These calculated values have been blurred a little, so none is exact

approximate HSE06 gives Hf on Al's site next to Mg on Al's site in alpha-Al2O3 a charge-conserving binding energy for Hf_Al(0) + Mg_Al(-1) → Hf_Al–Mg_Al(-1) of -0.29 eV.